SrGa2O4 [C2/m] | ML-r2SCAN meta-GGA (remark: without LO-TO splitting) | ω_max(Γ): 787 1/cm
Zr3Ba3SiP6O26 [P-3] | ML-r2SCAN meta-GGA (remark: without LO-TO splitting) | ω_max(Γ): 1207 1/cm
PtAg2F6 [P4_2/mnm] | ML-r2SCAN meta-GGA (remark: without LO-TO splitting) | ω_max(Γ): 585 1/cm
Re3Si [P6_3/mmc] | ML-r2SCAN meta-GGA (remark: without LO-TO splitting) | ω_max(Γ): 320 1/cm
IrSn2O6 [P42/mnm] | ML-r²SCANh (remark: without LO-TO splitting) | ω_max(Γ): 787 1/cm
Y3Sc2Sb3 [P63/mcm] | ML-r2SCAN meta-GGA (remark: without LO-TO splitting) | ω_max(Γ): 240 1/cm
SnCuYS3 [P2_1/m] | ML-r²SCAN+rVV10 (remark: without LO-TO splitting) | ω_max(Γ): 297 1/cm
Zn3BO3F3 [P-4] | ML-r2SCAN meta-GGA (remark: without LO-TO splitting) | ω_max(Γ): 1218 1/cm
Ba2GeBOF9 [P2_12_12_1] | ML-HSE06 hybrid DFT (remark: without LO-TO splitting) | ω_max(Γ): 1210 1/cm
La5SrSe8 [I-4] | ML-r²SCAN+rVV10 (remark: without LO-TO splitting) | ω_max(Γ): 177 1/cm
Ga2Zn2Mg6Ge5O21 [P2_1] | ML-r²SCAN+U (remark: without LO-TO splitting) | ω_max(Γ): 836 1/cm
Cu10Ti10Li9N3O22 [Imm2] | ML-r²SCAN+U+rVV10 (remark: without LO-TO splitting) | ω_max(Γ): 827 1/cm
β-Al2Ca3N4 | ML-r2SCAN meta-GGA (remark: without LO-TO splitting) | ω_max(Γ): 756 1/cm
FeSiSbO6 [P4_2nm] | ML-r²SCAN+U (remark: without LO-TO splitting) | ω_max(Γ): 841 1/cm
Mg3Be2ZnTe6 [Cc] | ML-r²SCAN+rVV10 (remark: without LO-TO splitting) | ω_max(Γ): 428 1/cm
K3BS3 [P-1] | ML-r²SCAN+rVV10 (remark: without LO-TO splitting) | ω_max(Γ): 824 1/cm
LiRaVF6 [C2] | ML-r²SCAN+U (remark: without LO-TO splitting) | ω_max(Γ): 561 1/cm
Fe2Sm2SrO7 [P-1] | ML-r²SCAN+U (remark: without LO-TO splitting) | ω_max(Γ): 684 1/cm
Bi2ScAlS6 [P21/c] | ML-r2SCAN meta-GGA (remark: without LO-TO splitting) | ω_max(Γ): 371 1/cm
RhErS3 [C222_1] | ML-r2SCAN meta-GGA (remark: without LO-TO splitting) | ω_max(Γ): 393 1/cm
ZnCaSrAsP [Imm2] | ML-r²SCAN+rVV10 (remark: without LO-TO splitting) | ω_max(Γ): 294 1/cm
Al2CsSbTe2 [P-4m2] | ML-r²SCAN+rVV10 (remark: without LO-TO splitting) | ω_max(Γ): 348 1/cm
Rb3Tb2LuF12 [Pna21] | ML-r2SCAN meta-GGA (remark: without LO-TO splitting) | ω_max(Γ): 510 1/cm
Ti5Zr15Ge8Te4 [Cm] | ML-r²SCAN+rVV10 (remark: without LO-TO splitting) | ω_max(Γ): 303 1/cm
Ba4Te3S [R-3m] | ML-r²SCAN+rVV10 (remark: without LO-TO splitting) | ω_max(Γ): 177 1/cm
CaSF [Cmce] | ML-r2SCAN meta-GGA (remark: without LO-TO splitting) | ω_max(Γ): 493 1/cm
GaZnKF6 [Cc] | ML-r2SCAN meta-GGA (remark: without LO-TO splitting) | ω_max(Γ): 567 1/cm
PbTlAs3S6 [Fdd2] | ML-r2SCAN meta-GGA (remark: without LO-TO splitting) | ω_max(Γ): 387 1/cm
GdB3O6 [C2/c] | ML-r2SCAN meta-GGA (remark: without LO-TO splitting) | ω_max(Γ): 1463 1/cm
Sr3B2Se6 [C2/c] | ML-r²SCAN+rVV10 (remark: without LO-TO splitting) | ω_max(Γ): 745 1/cm
Ag4SiP8 [I4_1/a] | ML-r2SCAN meta-GGA (remark: without LO-TO splitting) | ω_max(Γ): 498 1/cm
Cs9K3CuSnPo6O21 [P2/c] | ML-r2SCAN meta-GGA (remark: without LO-TO splitting) | ω_max(Γ): 703 1/cm